Surrogate-model predictions

| crystal | functional | remark | W_sep [J/m^2] |
|---|---|---|---|
| tetragonal Ir3Si(110) on rhombohedral CaCN2(01-12) | surrogate r²SCAN+rVV10 | this method failed a lab check: work of separation | 1.35 |
| cubic HfRu(110) on pyrite-type PdSb2(110) | surrogate r²SCAN+rVV10 | - | 2.99 |
| P42/mnm MoO2(100) on Fm-3m Cs2PbCl6(111) | surrogate r²SCAN+rVV10 | this method failed a lab check: work of separation | 0.21 |
| orthorhombic HfSi(210) on trigonal SiO2(10-10) | surrogate r²SCAN+rVV10 | this method failed a lab check: work of separation | 2.44 |
| hexagonal LaZn5(10-10) on tetragonal Ni2B(110) | surrogate r²SCAN+rVV10 | - | 3.84 |
| cubic HfN(100) on cubic CoSi2(111) | surrogate r²SCAN+rVV10 | - | 2.57 |
| hexagonal CrSi2(10-10) on chalcopyrite AgGaTe2(110) | surrogate r²SCAN+rVV10 | - | 1.7 |
| rhombohedral Bi4Se3(0001) on hexagonal Hf(0001) | surrogate r²SCAN+rVV10 | - | 2.87 |
| PbFCl-type LaSF(001) on monoclinic Bi2In4S9(100) | surrogate r²SCAN+rVV10 | - | 0.42 |
| orthorhombic CsO(010) on tetragonal KInTe2(100) | surrogate r²SCAN+rVV10 | - | 0.34 |
| hexagonal TaSi2(0001) on cubic GeTe(111) | surrogate r²SCAN+rVV10 | this method failed a lab check: work of separation | 1.47 |
| tetragonal TaO2(100) on tetragonal Mo3B2(110) | surrogate r²SCAN+rVV10 | - | 2.84 |
| cubic Nb3Pt(110) on cubic Laves phase NdMg2(110) | surrogate r²SCAN+rVV10 | - | 3.32 |
| Pm-3m HfRu(110) on Pbcn Mo2C(010) | surrogate r²SCAN+rVV10 | - | 4.45 |
| rhombohedral Pd20Te7(01-12) on anti-ThCr2Si2-type Gd2BiO2(001) | surrogate r²SCAN+rVV10 | - | 2.8 |
| orthorhombic Ni3B(010) on cotunnite-type BaH2(001) | surrogate r²SCAN+rVV10 | this method failed a lab check: work of separation | 1.99 |